Crystal	Symmetry	System	Theory	Result
HHgCd	P-3m1	-	ML-r2SCAN meta-GGA	estimated band gap 0.0 eV
CaSnCl4 (calcium tin chloride)	C2/m	(001) surface plane	ML-r2SCAN meta-GGA	surface energy 0.0 J/m2